Cu3BaSb2 (space group No. 12), neutral Sb vacancy defect, Sb-rich growth conditions
functional: ML-r²SCAN
ΔEf: 1.6 eV

Rh2GeSb (space group No. 11)
functional: ML-r²SCAN
Drude plasma energy ħΩ_p: 3.6 eV

glassy SiO2–MgO–Al2O3 (80 mol% SiO2, 17.4 mol% MgO, 2.6 mol% Al2O3)
functional: ML-r2SCAN+rVV10
remark: a learned potential made the glass
formation energy: -3.0 eV atom⁻¹

SnNiZn3Nd (space group No. 160)
functional: ML-r²SCAN
shear modulus of elasticity: 42 GPa